# Properties predicted by machine learning for materials that may not exist (not first-principles results)

Within ML-r2SCAN with HSE06's shift, melt-quenched amorphous Si20.2Al7.7Nb5.7O66.3 (remark: a learned potential made the glass; this method failed a lab check) is found to have a predicted Eg (Tauc) of 4.70 eV.